Task: estimate the ML-r2SCAN+rVV10 with HSE06 band edges result for the interface between Pd(001) and 4H-structured SiC(101̄0).
Answer: n-SBH 1.95 eV

Task: estimate the ML-r2SCAN+rVV10 with HSE06 band edges result for Ir(111) on CaMoO4(112) (scheelite structure).
Answer: n-SBH 1.18 eV

Task: estimate the ML-r2SCAN+rVV10 with HSE06 band edges result for the interface between K(110) and MgTiO₃(0001).
Answer: n-SBH 0.61 eV

Task: estimate the ML-r2SCAN+rVV10 with HSE06 band edges result for the interface between Fe(110) and Al₂SiO₅(101).
Answer: n-SBH 2.75 eV

Q: What does ML-r2SCAN+rVV10 with HSE06 band edges give for the interface between Ir(111) and YTaO₄(1̄11)?
A: The n-SBH is 2.41 eV.

Task: estimate the ML-r2SCAN+rVV10 with HSE06 band edges result for the interface between Cu(111) and CaF₂(110).
Answer: n-SBH 4.63 eV

Task: estimate the ML-r2SCAN+rVV10 with HSE06 band edges result for the interface between Au(001) and B₂O₃(011̄1).
Answer: n-SBH 3.67 eV

Task: estimate the ML-r2SCAN+rVV10 with HSE06 band edges result for Al(111) on In2O3(110) (bixbyite structure).
Answer: n-SBH -0.49 eV

Task: estimate the ML-r2SCAN+rVV10 with HSE06 band edges result for Ba(110) on Zr-ended SrZrO3(010) (orthorhombic perovskite structure).
Answer: n-SBH 0.31 eV

Q: What does ML-r2SCAN+rVV10 with HSE06 band edges give for the interface between V(110) and AlF₃(011̄2)?
A: The n-SBH is 3.09 eV.

Q: What does ML-r2SCAN+rVV10 with HSE06 band edges give for Li(110) on Ga2O3(11−20) (corundum structure)?
A: The n-SBH is 0.01 eV.

Q: What does ML-r2SCAN+rVV10 with HSE06 band edges give for the interface between Re(0001) and B₂O₃(011̄1)?
A: The n-SBH is 3.37 eV.

Q: What does ML-r2SCAN+rVV10 with HSE06 band edges give for the interface between Ni(001) and β-gallia-structured Ga₂O₃(100)?
A: The n-SBH is 0.48 eV.

Q: What does ML-r2SCAN+rVV10 with HSE06 band edges give for the interface between Pt(001) and Ca-ended CaZrO₃(010)?
A: The n-SBH is 2.54 eV.

Q: What does ML-r2SCAN+rVV10 with HSE06 band edges give for Pd(001) on ZnF2(110) (rutile structure)?
A: The n-SBH is 1.85 eV.

Task: estimate the ML-r2SCAN+rVV10 with HSE06 band edges result for the interface between Pt₃Sn(111) and KBr(001).
Answer: n-SBH 3.01 eV